* Cu<sub>2</sub>Sr<sub>10</sub>KAs<sub>3</sub>Se<sub>7</sub>S<sub>3</sub> (P-1, No. 2): ML-DFT (r2SCAN) effective mass (holes) 1.6 mₑ
* TlMgF<sub>3</sub> fluoroperovskite: ML-r2SCAN+U effective mass (holes) 1.3 mₑ
* K2Li2TiSe4 (I-42m): ML-r2SCAN+rVV10 effective mass (holes) 1.3 mₑ
* PdCu<sub>3</sub>I<sub>2</sub>Br<sub>3</sub>Cl<sub>3</sub> (P-1, No. 2): ML-r2SCAN+rVV10 effective mass (holes) 3 mₑ
* SnMgLa<sub>2</sub>O<sub>6</sub> (R-3, No. 148): ML-DFT (r2SCAN) effective mass (holes) 1.7 mₑ
* Ba<sub>2</sub>BO<sub>3</sub>F (P4/nmm, No. 129): ML-r2SCAN+U effective mass (holes) 2.0 mₑ
* KWS4 (C2/c): ML-r2SCAN+rVV10 effective mass (holes) 2.3 mₑ
* Ga<sub>2</sub>Cd<sub>6</sub>Se<sub>3</sub>S<sub>6</sub> (C2/m, No. 12): ML-r2SCAN+rVV10, averaged at 300 K ⟨m<sub>h</sub>*⟩ 1.0 mₑ